Surrogate-model predictions

* Pnma TiSi(110) on Cmcm ZrSi(001): surrogate r²SCAN+rVV10 interfacial work of separation 2.63 J/m^2
* cubic TiW(110) [bcc (110)]/monoclinic As<sub>2</sub>Se<sub>3</sub>(010) interface: surrogate r²SCAN+rVV10 (remark: this method failed a lab check: work of separation) interfacial work of separation 2.66 J/m^2
* trigonal Ta<sub>2</sub>C(0001)/tetragonal Rb<sub>2</sub>HgO<sub>2</sub>(101) interface: surrogate r²SCAN+rVV10 (remark: this method failed a lab check: work of separation) interfacial work of separation 0.31 J/m^2
* rhombohedral NdAlO<sub>3</sub>(10-14)/cubic HgF<sub>2</sub>(110) interface: surrogate r²SCAN+rVV10 interfacial work of separation 2.26 J/m^2
* cubic Au(111)/hexagonal AlN(0001)A interface: surrogate r²SCAN+rVV10 (remark: this method failed a lab check: work of separation) interfacial work of separation 1.67 J/m^2
* hexagonal V<sub>2</sub>AlC(0001)/orthorhombic LaRh(111) interface: surrogate r²SCAN+rVV10 interfacial work of separation 3.24 J/m^2
* tetragonal V<sub>5</sub>Si<sub>3</sub>(110)/cubic PbTe(110) interface: surrogate r²SCAN+rVV10 (remark: this method failed a lab check: work of separation) interfacial work of separation 2.15 J/m^2
* cubic Cu(111)/tetragonal BaO<sub>2</sub>(110) interface: surrogate r²SCAN+rVV10 (remark: this method failed a lab check: work of separation) interfacial work of separation 0.68 J/m^2
* Fm-3m Ag(100) on Pm-3m SrHg(110): surrogate r²SCAN+rVV10 interfacial work of separation 1.67 J/m^2
* B-terminated ReB<sub>2</sub>(0001) (rhenium diboride type)/Al(001) interface: surrogate r²SCAN+rVV10 (remark: this method has passed no lab check, and failed one on pairs that react) interfacial work of separation 2.21 J/m^2
* cubic Ac(110)/cubic ZnCr<sub>2</sub>O<sub>4</sub>(110) interface: surrogate r²SCAN+rVV10 (remark: this method failed a lab check: work of separation) interfacial work of separation 3.22 J/m^2
* hexagonal Ti<sub>3</sub>AlC<sub>2</sub>(0001)/cubic PdSb<sub>2</sub>(111) interface: surrogate r²SCAN+rVV10 interfacial work of separation 3.32 J/m^2
* orthorhombic TiSi(210)/rhombohedral Al<sub>2</sub>O<sub>3</sub>(01-12) interface: surrogate r²SCAN+rVV10 (remark: this method failed a lab check: work of separation) interfacial work of separation 1.45 J/m^2
* orthorhombic V<sub>2</sub>C(110)/orthorhombic Li<sub>2</sub>PdO<sub>2</sub>(011) interface: surrogate r²SCAN+rVV10 (remark: this method failed a lab check: work of separation) interfacial work of separation 2.48 J/m^2
* hexagonal Hf<sub>5</sub>Ge<sub>3</sub>(10-10)/monoclinic Sr<sub>2</sub>B<sub>2</sub>O<sub>5</sub>(001) interface: surrogate r²SCAN+rVV10 (remark: this method failed a lab check: work of separation) interfacial work of separation 1.81 J/m^2
* hexagonal WC(11-20)/monoclinic HfZrO<sub>4</sub>(10-2) [ferroelectric hafnia (210)] interface: surrogate r²SCAN+rVV10 (remark: this method failed a lab check: work of separation) interfacial work of separation 2.41 J/m^2